# ML estimates (not first-principles results)

ML-DD-RSH-CAM run on tetragonal GeS2 (germanium disulfide) [I-42d], Sb_Ge (remark: further charges may be stable) finished: (0/−1) level relative to the valence band maximum = 2.46 eV